ML estimates

| crystal | symmetry | case | method | energy of formation with atoms fixed at their unrelaxed positions [eV] |
|---|---|---|---|---|
| YNi2B2N | I4/mmm | neutral Y vacancy, Y-rich | ML-DFT (r2SCAN) | 4.7 |
| Lu₄N₅ | I4/m, no. 87 | neutral Lu-site vacancy (VLu), at the Lu-rich extreme | ML-DFT (r2SCAN) | 11 |